Estimates for ideal, clean interfaces

Crystal & Method & Remark & Result \\
\hline
VN(001) covered by Ca(111) & estimated r2SCAN+rVV10 & this method has passed no lab check, and failed one on pairs that react & interfacial cleavage energy 1.56 J/m^2 \\
ScB2(11-20)/NiB(010) & estimated r2SCAN+rVV10 & - & work of separation (WoS) 3.81 J/m^2 \\